Estimates, from a fitted model

The room-temperature ML-estimated lattice constant c of NaV3Mo2H6O14 (R-3m) is 7.65 Å.

The room-temperature ML-estimated lattice part of the thermal conductivity of GeBiS0.04Te2.96 is 0.53 W/(m K).

The room-temperature ML-estimated stiffness coefficient C11 of Sn0.94Pb0.06Te is 114 GPa.

The room-temperature ML-estimated electronic dielectric constant of Tl2As3Cl15 is 3.91.

The room-temperature ML-estimated Debye characteristic temperature of Ir2Ba15S15 is 210 K.

The room-temperature ML-estimated lattice part of the thermal conductivity of InSc2Se is 3.4 W/(m K).

The room-temperature ML-estimated fundamental band gap of As2Be0.1Cd0.9Sn is 0.10 eV.

The room-temperature ML-estimated stiffness coefficient C11 of O8TiW2 is 60 GPa.

The room-temperature ML-estimated lattice part of the thermal conductivity of InCu0.66Ag0.34Te2 is 1.9 W/(m K).

The room-temperature ML-estimated unit-cell parameter a of PrB5.283Mg0.587 (Pm-3m) is 4.69 Å.

The room-temperature ML-estimated thermal expansion coefficient α of SrFCl0.22Br0.78 is 29.3 10⁻⁶/K.

The room-temperature ML-estimated C44 of Im-3m Ta0.96Mo0.04 is 88 GPa.